Output of a DFT surrogate for known or invented materials

We ran ML-r²SCAN+rVV10 on RuSe2 (P3121) and found that its effective mass of electrons is 0.58 m₀.
We ran ML-r²SCAN+rVV10 on Tl3Re2SCl10 (I4/mmm) and found that its effective mass of electrons is 6.1 m₀.
We ran ML-r2SCAN meta-GGA on NbV2ZnReO12 (Pmn21) and found that its effective mass of electrons is 2.8 m₀.
When SrPtSeO6 (P312) is calculated with ML-r2SCAN meta-GGA, the effective mass of electrons is 1.85 m₀.
We ran ML-r²SCAN+U on V3O3(PO4) (R3m) and found that its effective mass of electrons is 6.1 m₀.
We ran ML-r2SCAN meta-GGA on Cs2U3RuO12 (R-3m) and found that its effective mass of electrons is 6.2 m₀.
We ran ML-r2SCAN meta-GGA on Dy2Be9BNO12 (C2/c) and found that its effective mass of electrons is 1.37 m₀.
When GdY3V4O16 (C222) is calculated with ML-r²SCAN+U, the effective mass of electrons is 1.24 m₀.